Rough figures, taken from calculations and perturbed at random.

Approximate DFT-r2SCAN predicts the dopant segregation energy (interface minus Si bulk) for Zn in place of Ge or Si at the interface of Si0.5Ge0.5 on Si(001) (0.84×10¹⁴ per cm²) (remark: the alloy is an ordered stand-in) to be -0.4 eV.
Note on the S_As–As_Ga complex in zinc-blende GaAs: pairing energy for neutral pair from neutral constituents (positive = bound) with approximate DFT-HSE06 is 0.98 eV.
If approximate DFT-r2SCAN is used for migration of the Ge interstitial in AlAs (#216, zinc-blende, q = +2), the resulting migration barrier for 3D diffusion is 1.5 eV.
Approximate r²SCAN+rVV10 with HSE06 band edges | CaAgAs (10-10) [P-62m]/SiO2 (100) [P43212] | conduction band discontinuity ΔEc (positive if higher in CaAgAs) | -2.84 eV
Turning to the Si_Al–Si_Al complex in wurtzite AlN (#186), the approximate DFT-HSE06 ε(+2/0) − Ev amounts to 5.00 eV.
For the N_i–Hf_Al complex in wurtzite AlN (#186), approximate DFT-HSE06 gives the pairing energy for neutral pair from neutral constituents (positive = bound) as about 4.0 eV.
Our approximate DFT-r2SCAN estimate of the migration barrier for 3D diffusion for migration of the Be interstitial in SrTiO3 (#140, tetragonal, q = +2) is 1.29 eV.
This section concerns the H_i–Ag_Cd complex in zinc-blende CdTe, whose pairing energy for neutral pair from neutral constituents (positive = bound) in approximate DFT-HSE06 is 2.1 eV.
